At the ML-r²SCAN level, orthorhombic Ba₂PtAg₃ (Fmmm) shows a bulk modulus of 45 GPa.
At the ML-r²SCAN+rVV10 level, a (10-14)-oriented surface of rhombohedral K₃Na₃Ge₇Po₁₄ (R-3) shows a surface energy of 0.3 J/m².
According to ML-r²SCAN, trigonal RhCu₂ (P-3m1) has a bulk modulus of 199 GPa.
According to ML-r²SCAN, NaPt2S4 (P2/m) (temperature: 300) has a mean lattice thermal conductivity with one isotope of each element at 300 K by the Boltzmann equation in r2SCAN of 5 W/(m K).
At the ML-r²SCAN+rVV10 level, a (112)-oriented surface of tetragonal Fr₂RaSrBi₂ (P-4m2) shows an ionization potential of 2.7 eV.
According to ML-r²SCAN, orthorhombic Zr₉Al₅Zn₁₀ (Fmm2) has a shear modulus of 71 GPa.
At the ML-r²SCAN level, the interface between ScMn and a-Al₂O₃, interfacial oxygen 7 nm⁻² (remark: a learned potential made the glass; this method failed a lab check) shows an effective work function of 3.4 eV.
At the ML-HSE level, As₂₈Si₅₀Te₂₂ glass (remark: a learned potential made the glass) shows an estimated gap without tail states of 1.7 eV.
According to ML-r²SCAN+U, tetragonal ZnFe₂F₆ (P4₂/mnm) (at 300 K) has an isotopically pure lattice thermal conductivity of 7 W/(m K).
At the ML-r²SCAN+U level, MnGa2O4 (Imma) shows a formation energy of -2.1 eV per atom.
At the ML-r²SCAN level, the interface between crystalline Lu and a-Al₂O₃ (remark: a learned potential made the glass; this method failed a lab check) shows an effective work function of 3.3 eV.
According to ML-r²SCAN, a (111)-oriented surface of cubic Ru₂WU (Fm-3m) has a work function of 3.4 eV.
According to ML-r²SCAN, the (001) surface of LaNiRhGaAs (P4/nmm) has a surface energy of 1.3 J/m².
At the ML-r²SCAN+rVV10 level, monoclinic Y₆P₅Te (C2/m) shows a bulk modulus of 88 GPa.
At the ML-r²SCAN+rVV10 with HSE06 band edges level, MgMoO₄(010) [C2/m] deposited on SrTa₄O₁₁(11-20) [P6₃22] shows a valence offset (film less substrate) of -0.4 eV.
According to ML-HSE, N on O's site in Ba2OTe (P4/nmm) (remark: further charges may be stable) has a transition level above valence band (0/-1) of 1.8 eV.